Machine-learning estimates, not calculations

* 3C-SiC, Se-on-Si substitution neighboring a Ni-on-C substitution: ML-predicted DFT-HSE06 binding energy of the complex for (Ni<sub>C</sub>–Se<sub>Si</sub>)<sup>+</sup> formed from Ni<sub>C</sub><sup>-</sup> + Se<sub>Si</sub><sup>2+</sup> (positive means attraction) 2.26 eV
* zinc-blende InP (F-43m), Cd on In's site next to Ge on In's site: estimated DFT-HSE06 binding energy of the complex for Fermi level in the middle of the gap (positive means attraction) 0.32 eV
* ordered Hf<sub>0.5</sub>Zr<sub>0.5</sub>O<sub>2</sub> (#7), Ge-on-Zr substitution neighboring an Ag-on-Hf substitution, alloy in an ordered configuration: ML-DFT-HSE06 binding energy of the complex for (Ag<sub>Hf</sub>–Ge<sub>Zr</sub>)<sup>0</sup> formed from Ag<sub>Hf</sub><sup>0</sup> + Ge<sub>Zr</sub><sup>0</sup> (positive means attraction) 0.67 eV
* Si, Cu in an interstitial position neighboring N at a substitutional site: ML-predicted DFT-HSE06 binding energy of the complex for Fermi level in the middle of the gap (positive means attraction) 1.15 eV
* cassiterite (SnO<sub>2</sub>), Te-on-O substitution neighboring a Na-on-Sn substitution: estimated DFT-HSE06 binding energy of the complex for (Na<sub>Sn</sub>–Te<sub>O</sub>)<sup>-</sup> formed from Na<sub>Sn</sub><sup>-</sup> + Te<sub>O</sub><sup>0</sup> (positive means attraction) 3.46 eV
* zircon-type ZrSiO<sub>4</sub>, Y-on-Zr substitution neighboring a Mg-on-Si substitution: ML-predicted DFT-HSE06 binding energy of the complex for Fermi level in the middle of the gap (positive means attraction) -0.7 eV
* AlN, Si-on-N substitution neighboring a C-on-N substitution: surrogate DFT-HSE06 binding energy of the complex for neutral pair from neutral constituents (positive means attraction) 2.13 eV
* CuAu-I ordered InGaAs2 (P-4m2), Sr on Ga's site next to Ta on In's site, an ordered alloy: surrogate DFT-HSE06 binding energy of the complex for (Sr<sub>Ga</sub>–Ta<sub>In</sub>)<sup>+</sup> formed from Sr<sub>Ga</sub><sup>-</sup> + Ta<sub>In</sub><sup>2+</sup> (positive means attraction) 0.61 eV
* β-Ga2O3 (C2/m), Lu on Ga's site next to Sn on Ga's site: surrogate DFT-HSE06 binding energy of the complex for (Lu<sub>Ga</sub>–Sn<sub>Ga</sub>)<sup>+</sup> formed from Lu<sub>Ga</sub><sup>0</sup> + Sn<sub>Ga</sub><sup>+</sup> (positive means attraction) -0.04 eV
* anatase TiO<sub>2</sub>, W-on-Ti substitution neighboring a Cl-on-O substitution: ML-estimated DFT-HSE06 binding energy of the complex for Fermi level at the conduction band minimum (positive means attraction) 0.01 eV
* 2H-MoS<sub>2</sub> (#194), Li-on-Mo substitution neighboring a Ca-on-Mo substitution: ML-estimated DFT-HSE06 binding energy of the complex for (Ca<sub>Mo</sub>–Li<sub>Mo</sub>)<sup>-</sup> formed from Ca<sub>Mo</sub><sup>-</sup> + Li<sub>Mo</sub><sup>0</sup> (positive means attraction) 1.8 eV
* α-quartz GeO2 (P3121), Ba on Ge's site next to Sc on Ge's site: estimated DFT-HSE06 binding energy of the complex for neutral pair from neutral constituents (positive means attraction) 1.81 eV
* bixbyite In<sub>2</sub>O<sub>3</sub> (#206), O vacancy defect neighboring a Re-on-In substitution: ML-DFT-HSE06 binding energy of the complex for (Re<sub>In</sub>–v<sub>O</sub>)<sup>+</sup> formed from Re<sub>In</sub><sup>+</sup> + v<sub>O</sub><sup>+</sup> + e⁻ (positive means attraction) 0.52 eV
* zinc-blende Si<sub>0.5</sub>Ge<sub>0.5</sub> (#216), vanadium-on-Si substitution neighboring a S-on-Ge substitution, alloy in an ordered configuration: surrogate DFT-HSE06 binding energy of the complex for (S<sub>Ge</sub>–vanadium<sub>Si</sub>)<sup>-</sup> formed from S<sub>Ge</sub><sup>0</sup> + vanadium<sub>Si</sub><sup>-</sup> (positive means attraction) 1.02 eV
* alpha-quartz SiO<sub>2</sub>, O vacancy defect neighboring a Si-on-O antisite: ML-DFT-HSE06 binding energy of the complex for (Si<sub>O</sub>–v<sub>O</sub>)<sup>2+</sup> formed from Si<sub>O</sub><sup>2+</sup> + v<sub>O</sub><sup>0</sup> (positive means attraction) 1.77 eV
* InGaZnO<sub>4</sub> (#10), Mn in an interstitial position neighboring a Zr-on-Zn substitution, alloy in an ordered configuration: surrogate DFT-HSE06 binding energy of the complex for Fermi level in the middle of the gap (positive means attraction) -1.27 eV
* beta-Si<sub>3</sub>N<sub>4</sub>, H in an interstitial position neighboring a Br-on-N substitution: ML-predicted DFT-HSE06 binding energy of the complex for (Br<sub>N</sub>–H<sub>i</sub>)<sup>3+</sup> formed from Br<sub>N</sub><sup>2+</sup> + H<sub>i</sub><sup>+</sup> (positive means attraction) -1.15 eV
* bixbyite Sc<sub>2</sub>O<sub>3</sub>, Ta-on-Sc substitution neighboring a N-on-O substitution: ML-predicted DFT-HSE06 binding energy of the complex for Fermi level at the conduction band minimum (positive means attraction) 0.06 eV
* GaP, vanadium in an interstitial position neighboring a Be-on-Ga substitution: estimated DFT-HSE06 binding energy of the complex for (Be<sub>Ga</sub>–vanadium<sub>i</sub>)<sup>0</sup> formed from Be<sub>Ga</sub><sup>-</sup> + vanadium<sub>i</sub><sup>+</sup> (positive means attraction) 0.76 eV
* GaSb, Mg-on-Ga substitution neighboring a Ba-on-Ga substitution: estimated DFT-HSE06 binding energy of the complex for Fermi level at the conduction band minimum (positive means attraction) -0.18 eV
* ZnTe (F-43m), F on Te's site next to interstitial N: surrogate DFT-HSE06 binding energy of the complex for neutral pair from neutral constituents (positive means attraction) 2.68 eV
* α-Al2O3 (R-3c), Se on O's site next to interstitial Ni: ML-estimated DFT-HSE06 binding energy of the complex for (Se<sub>O</sub>–Ni<sub>i</sub>)<sup>-</sup> formed from Se<sub>O</sub><sup>0</sup> + Ni<sub>i</sub><sup>-</sup> (positive means attraction) 0.68 eV
* monoclinic HfO2 (P21/c), Si on O's site next to Zr on Hf's site: ML-DFT-HSE06 binding energy of the complex for Fermi level in the middle of the gap (positive means attraction) 0.22 eV
* tungstenite (WS<sub>2</sub>) (#194), Sn-on-W substitution neighboring a C-on-S substitution: ML-predicted DFT-HSE06 binding energy of the complex for Fermi level at the valence band maximum (positive means attraction) 0.23 eV
* GaAs, N in an interstitial position neighboring Cl in an interstitial position: ML-DFT-HSE06 binding energy of the complex for Fermi level at the conduction band minimum (positive means attraction) 0.34 eV
* cubic diamond (C), Ti at a substitutional site neighboring As at a substitutional site: ML-predicted DFT-HSE06 binding energy of the complex for Fermi level in the middle of the gap (positive means attraction) -1.03 eV
* rhombohedral perovskite LaAlO<sub>3</sub>, Y-on-La substitution neighboring a Mo-on-La substitution: estimated DFT-HSE06 binding energy of the complex for (Mo<sub>La</sub>–Y<sub>La</sub>)<sup>3+</sup> formed from Mo<sub>La</sub><sup>3+</sup> + Y<sub>La</sub><sup>0</sup> (positive means attraction) 0.11 eV
* C-type Y<sub>2</sub>O<sub>3</sub>, Si-on-Y substitution neighboring a Ga-on-Y substitution: ML-DFT-HSE06 binding energy of the complex for (Ga<sub>Y</sub>–Si<sub>Y</sub>)<sup>2+</sup> formed from Ga<sub>Y</sub><sup>0</sup> + Si<sub>Y</sub><sup>2+</sup> (positive means attraction) 0.78 eV
* 2H-WSe<sub>2</sub> (#194), Sc-on-W substitution neighboring a Re-on-W substitution: estimated DFT-HSE06 binding energy of the complex for (Re<sub>W</sub>–Sc<sub>W</sub>)<sup>0</sup> formed from Re<sub>W</sub><sup>+</sup> + Sc<sub>W</sub><sup>-</sup> (positive means attraction) 0.52 eV
* ZnO, Li-on-Zn substitution neighboring a La-on-Zn substitution: ML-estimated DFT-HSE06 binding energy of the complex for (La<sub>Zn</sub>–Li<sub>Zn</sub>)<sup>0</sup> formed from La<sub>Zn</sub><sup>+</sup> + Li<sub>Zn</sub><sup>-</sup> (positive means attraction) 0.64 eV
* baddeleyite (ZrO<sub>2</sub>), Ti-on-Zr substitution neighboring a Nb-on-Zr substitution: ML-DFT-HSE06 binding energy of the complex for Fermi level in the middle of the gap (positive means attraction) 0.09 eV
* diamond-cubic Ge (Fd-3m), interstitial Li next to interstitial Ni: surrogate DFT-HSE06 binding energy of the complex for (Li<sub>i</sub>–Ni<sub>i</sub>)<sup>+</sup> formed from Li<sub>i</sub><sup>+</sup> + Ni<sub>i</sub><sup>0</sup> (positive means attraction) 0.11 eV